Estimates for ideal, clean interfaces

We ran estimated r²SCAN+rVV10 on Co(0001) on NbSi2(11−21) (C40 structure) (remark: this method has passed no lab check, and failed one on pairs that react) and found that its work of separation is 4.1 J/m².